Values estimated by a neural network (not calculations)

Task: estimate the ML-DFT (r2SCAN) result for the Nb–Co antisite pair in NbCoSi (space group #216) (charge: 0).
Answer: energy to exchange two nearby atoms 4.20 eV

Q: What does ML-r2SCAN+rVV10 give for amorphous ZnSnHfGeOx (Zn:Sn:Hf:Ge = 55:22:19:4) (remark: a learned potential made the glass)?
A: The density is 6.75 g/cm³.

Task: estimate the ML-r2SCAN+rVV10 with HSE06 band edges result for InSe(0001) (P6₃/mmc) on top of palmierite-type Sr₃V₂O₈(0001).
Answer: valence offset (film less substrate) 0.08 eV

Task: estimate the ML-r2SCAN with HSE06's shift result for amorphous SnMgInOx (Sn:Mg:In = 60:25:15) (remark: a learned potential made the glass; this method failed a lab check).
Answer: estimated Tauc gap 2.52 eV